Machine-learning estimates, not calculations

| crystal | symmetry | case | theory | remark | result |
|---|---|---|---|---|---|
| o-hafnium(IV) oxide | Pca2₁ | defect pair of substitutional Lu on the Hf site and substitutional Mn on the Hf site (Lu_Hf–Mn_Hf) | ML-predicted HSE06 | shallow levels aren't counted | E(2-/3-) - E_VBM 3.32 eV |
| monoclinic gallium sesquioxide | - | defect pair of substitutional B on the Ga site and substitutional Sn on the Ga site (B_Ga–Sn_Ga) | estimated HSE06 | shallow levels aren't counted | E(2+/+) - E_VBM 0.24 eV |
| c-elemental silicon | - | defect pair of a substitutional Mg dopant and Li at an interstitial site (Mg_Si–Liᵢ) | ML-predicted HSE06 | - | E_b (positive means attraction) for (Mg_Si-Liᵢ)⁰ formed from Mg_Si⁻ + Liᵢ⁺ 0.81 eV |
| monoclinic ZrO2 | P21/c | Nb on Zr's site next to interstitial Cu | ML-HSE06 | shallow levels aren't counted | E(4+/3+) - E_VBM 0.44 eV |
| zircon-type hafnium(IV) silicate | - | defect pair of substitutional Te on the O site and Be at an interstitial site (Te_O–Beᵢ) | ML-HSE06 | - | E_b (positive means attraction) for (Te_O-Beᵢ)⁶⁺ formed from Te_O⁴⁺ + Beᵢ²⁺ -1.85 eV |
| corundum (aluminum(III) oxide) | - | defect pair of substitutional As on the O site and substitutional Ba on the Al site (As_O–Ba_Al) | surrogate HSE06 | - | E_b (positive means attraction) for (As_O-Ba_Al)²⁺ formed from As_O²⁺ + Ba_Al⁰ 3.79 eV |
| 4H-SiC | P63mc | Cu on Si's site next to K on Si's site | surrogate HSE06 | - | E_b (positive means attraction) for (Cu_Si-K_Si)⁻ formed from Cu_Si⁻ + K_Si⁰ 1.17 eV |
| zinc-blende InP | F-43m | Nb on In's site next to interstitial Ni | estimated HSE06 | shallow levels aren't counted | E(2+/+) - E_VBM 0.71 eV |
| cubic scandium sesquioxide | - | defect pair of a vacancy on the Sc sublattice and vanadium at an interstitial site | ML-predicted HSE06 | - | E_b (positive means attraction) for (V_Sc-vanadiumᵢ)²⁺ formed from V_Sc⁻ + vanadiumᵢ³⁺ 3.5 eV |
| ordered Hf₀.₅Zr₀.₅O₂ | Pc | defect pair of substitutional Be on the Hf site and substitutional Be on the Zr site (Be_Hf–Be_Zr), ordered alloy structure | ML-estimated HSE06 | shallow levels aren't counted | E(+/0) - E_VBM 0.71 eV |
| wurtzite aluminium nitride | - | Ag interstitial migration, q=+2 | ML-estimated r2SCAN | - | migration barrier 1.03 eV |
| rock salt magnesium monoxide | - | I interstitial migration, q=-1 | ML-estimated r2SCAN | - | migration barrier 1.79 eV |
| tetragonal tin(II) oxide | - | Ta interstitial migration, q=+3 | surrogate HSE06 | - | migration barrier 1.32 eV |
| bixbyite diindium trioxide | - | Mo interstitial migration, q=+4 | estimated r2SCAN | - | migration barrier 1.67 eV |
| h-boron nitride | P6₃/mmc | defect pair of substitutional Fe on the B site and substitutional Mg on the B site (Fe_B–Mg_B) | ML-HSE06 | shallow levels aren't counted | E(+/0) - E_VBM 1.12 eV |
| hexagonal gallium mononitride | - | defect pair of substitutional Na on the Ga site and substitutional Ti on the Ga site (Na_Ga–Ti_Ga) | estimated HSE06 | - | E_b (positive means attraction) for (Na_Ga-Ti_Ga)⁰ formed from Na_Ga⁻ + Ti_Ga⁺ 0.86 eV |
| wurtzite zinc monoxide | P6₃mc | defect pair of substitutional Fe on the Zn site and a vacancy on the O sublattice (Fe_Zn–V_O) | surrogate HSE06 | - | E_b (positive means attraction) for Fermi energy at the valence band edge -1.11 eV |
| alpha-quartz silicon(IV) oxide | - | defect pair of substitutional As on the Si site and vanadium at an interstitial site | estimated HSE06 | shallow levels aren't counted | E(+/0) - E_VBM 4.54 eV |